Estimates, from a fitted model

Columns: ML-estimated bulk modulus [gigapascals]; ML-estimated formation enthalpy [eV/atom]; ML-estimated melting point [kelvins]; ML-estimated Debye temperature [K]
zirconium oxide (Zr₃O₂): 189, -2.36, 2394, 447
Nb₂.₉₄Si₀.₉Co₀.₀₆: 182, -0.39, 2229, 343
manganese iron cobalt germanide (Mn₀.₉₆Fe₀.₀₄CoGe): 120, -0.26, 1277, 377
potassium hafnium yttrium selenide (K₃Hf₂Y₆Se₂₄): 35.5, -1.42, 1328, 203
RuC: 314, 0.11, 2108, 587
Cr₂Cu₃Ge₃O₁₂: 147, -1.75, 1650, 522
ytterbium indium arsenide (Yb₂InAs₂): 65, -1.04, 1502, 205
manganese phosphide (Mn₅P₃): 108, -0.57, 1431, 451
BaB2H8: 21.7, -0.38, 721, 297
HgGeI3: 18.4, -0.37, 527, 114
B50O2: 196, -0.25, 2210, 1294
intermetallic Mn₃.₀₅Sn₀.₉₅: 64, -0.05, 1292, 289
Na8GeO6: 53, -1.75, 1190, 436
Hf5Si3B: 160, -0.88, 2608, 394
PbPrO₂I: 46.8, -2.28, 1470, 186
calcium phosphide (Ca₄P₃): 53, -1.30, 1798, 374
Ir0.8Rh0.2: 331, 0.00, 2439, 418
In2SrAl2O7: 125, -2.78, 1987, 438
TaNbCr₁.₉₈As₀.₀₂O₈: 179, -2.73, 2145, 556
aluminum zirconium carbide (AlZr₄C₈): 185, -0.49, 2404, 612
Zn₂H₂O₃: 53, -1.44, 931, 357
intermetallic CdCo (space group Fd3̄m, cubic): 107, 0.12, 1156, 271
Si₄Pd₇: 172, -0.66, 1475, 300
Mn₂S₀.₅₆O₆.₄₄: 58, -1.59, 978, 431